Rough figures, taken from calculations and perturbed at random.

The approximate HSE06 number for the metastable transition level ε(+1/0) measured down from the CBM of a pair made of a chlorine substitutional on oxygen and a gallium substitutional on aluminum in α-aluminum(III) oxide (R-3c) is 1.0 eV.
The approximate HSE06 value of the metastable transition level ε(+3/+2) measured down from the CBM for a pair made of a nitrogen substitutional on oxygen and a sodium substitutional on zinc in B4 zinc monoxide is 2.73 eV.
Checked the approximate r2SCAN highest transition-state energy among solute hops for the indium–vacancy pair moving on the tantalum sublattice in WC-type tantalum(III) nitride and got about 1.92 eV.
The approximate r2SCAN transition level ε(−1/−2) measured from the VBM for a pair made of a fluorine substitutional on oxygen and an oxygen monovacancy in zircon-type hafnium(IV) silicate is 4.80 eV.
In approximate r2SCAN, the work of adhesion Wad for rigid separation associated with largely disordered Ba3Ca on amorphous HfO2 with 4.5 O/nm² between them (remark: a learned potential made the glass) is 3.18 J m-2.
Evaluating the energy barrier for three-dimensional migration for Fe_i diffusion in zinc-blende indium monophosphide (charge state +2, unpaired electrons: 4) with approximate r2SCAN gives about 0.95 eV.
